Machine-learning estimates, not calculations

Crystal, Method, Remark, Result
lead(111) on B-terminated aluminium diboride-structured niobium diboride (0001), ML-predicted r2SCAN+rVV10, "this method has passed no lab check, and failed one on pairs that react", interfacial cleavage energy 1.66 J/m2
Ima2 Ba2In2O5(100) on I-42d ZnSnAs2(100), ML-predicted r2SCAN+rVV10, -, work of separation (WoS) 3.08 J/m2
hexagonal ruthenium(0001) with an α-V3S(110) overlayer, ML-predicted r2SCAN+rVV10, -, work of separation (WoS) 4.16 J/m2
rhombohedral HgIn(10-14) with a tetragonal Ti5Se4(100) overlayer, ML-predicted r2SCAN+rVV10, -, work of separation (WoS) 1.06 J/m2
orthorhombic SrGa2Te4(110) with a MAX-phase V2GaC(0001) overlayer, ML-predicted r2SCAN+rVV10, this method failed a lab check: work of separation, work of separation (WoS) 2.64 J/m2
tetragonal lanthanum oxyfluoride (100) with a cubic cadmium sulfide (110) overlayer, ML-predicted r2SCAN+rVV10, -, work of separation (WoS) 1.16 J/m2
body-centered cubic potassium(111) with a hexagonal strontium(0001) overlayer, ML-predicted r2SCAN+rVV10, -, work of separation (WoS) 0.42 J/m2
cubic gallium antimonide (100) with an orthorhombic dinickel silicide (001) overlayer, ML-predicted r2SCAN+rVV10, this method failed a lab check: work of separation, work of separation (WoS) 1.93 J/m2